Machine-learning estimates, not calculations

[ML-estimated HSE06] 4H-SiC, In on Si's site next to Sc on C's site: association energy for In_Si(-1) + Sc_C(+1) → In_Si–Sc_C(0) = 1.23 eV